Neural-network predictions for real and hypothetical materials (not calculations):

We ran ML-DFT-r2SCAN on Li4RaCl6 [Cmcm, no. 63] and found that its m_e* is 0.73 m_0.

When Tl2Mn3Br8 [C2/m, no. 12] is calculated with ML-DFT-HSE06, the predicted bandgap is 4.17 eV.

We ran ML-DFT-r2SCAN on Fe14CoGa [Cmmm, no. 65] and found that its Drude plasma frequency is 5.00 eV.

When a neutral missing Cu atom in AgCu2TeHf6 [C2/c, no. 15] (Cu-rich) is calculated with ML-DFT-r2SCAN, the E_form is 1.75 eV.

We ran ML-DFT-HSE06 on the fluorite PuO2(100) surface (from the bulk band edges) and found that its ionisation energy is 6.22 eV.

When TlPO2 [P3121] is calculated with ML-DFT-r2SCAN, the formation enthalpy is -1.65 eV/atom.

When Na3NpO4 [Fmmm, no. 69] is calculated with ML-r²SCAN+U and HSE06, the high-frequency dielectric constant is 3.23.

When the (10-1) surface of Ba3Sb2P4 [P21/c] (from the bulk band edges) is calculated with ML-DFT-HSE06, the ionisation energy is 3.75 eV.

We ran ML-DFT-r2SCAN on Ga3P2 [P-1, no. 2] (remark: without LO-TO splitting) and found that its top zone-centre optical mode is 365 cm^-1.

We ran ML-DFT-r2SCAN on the Nb2Fe9Ni3P7(20-21) surface [P-6, no. 174] and found that its surface energy per unit area is 1.84 J/m^2.

We ran ML-r²SCAN with HSE06 band edges on a Ca substitutional on Cd in CdSiN2 [I-42d, no. 122] (growth conditions giving the lowest defect formation energy) (remark: further charges may be stable) and found that its formation energy (E_F = E_g/2) is 0.76 eV.

When Mg2Ru2O7 [Ima2, no. 46] is calculated with ML-r²SCAN and HSE06, the high-frequency dielectric constant is 8.1.

We ran ML-r²SCAN+U on K4IrO4 [C2/m, no. 12] and found that its G-modulus is 16.8 GPa.

When CdInSbSe [R3m] is calculated with ML-GW (G₀W₀@HSE06), the predicted bandgap is 0.65 eV.

When Ra2Sr2La2Cu6O13 [Fmm2, no. 42] is calculated with ML-r²SCAN+U, the formation enthalpy is -2.10 eV/atom.

We ran ML-r²SCAN+rVV10 on the (0001) surface of La8Cu3BiPt3S10 [R3m] and found that its workfunction is 4.61 eV.